Estimates, from a fitted model

For each compound: ML-estimated thermal conductivity κ [W/(m K)]; ML-estimated formation energy [eV per atom]; ML-estimated linear thermal expansion coefficient [10⁻⁶/K]; ML-estimated Debye temperature [kelvin]
Cs3Pr3P4Se16 0.65 -1.12 20.3 160
NaLu(MoO4)2 2.81 -2.51 11.6 333
BaSb 1.44 -1.13 15.8 177
C2/c CsInGe2O6 3.18 -2.00 8.4 358
Zr0.73Ti0.27CoSb 11.8 -0.75 8.5 393
Re3P7 17.6 -0.47 6.0 557
MgFeSb 7.8 -0.25 16.8 288
LiY0.87Lu0.13F4 4.75 -4.06 12.4 415
Li2CdGa2S5 3.61 -1.12 8.6 309
PZrS2 4.23 -1.37 10.4 319
Rh0.25Co0.75PdSn 14.5 -0.37 14.2 264
Be3Ge3B2P8 35.4 -0.33 4.8 611
Sr2MgF6 2.78 -4.10 16.9 403
BaGeAl2Se6 0.69 -1.16 11.2 223
DyAgN2 11.6 -0.72 9.6 334
In2SbTe 18.5 -0.27 17.6 172
GaHS2 5.9 -0.68 10.3 306
Cs0.5Rb1.5TlBr5 0.367 -1.33 36.8 110
HgS2 1.50 -0.17 15.6 187
Cd0.99Zn0.01O 6.6 -1.33 14.0 345
AgBiCl2O 0.470 -0.98 18.6 176
Dy2.7Nd0.3NbO7 0.93 -3.63 9.1 432
Al0.85In0.15As 13.7 -0.54 4.6 356
MnV2O7 3.83 -2.18 5.6 406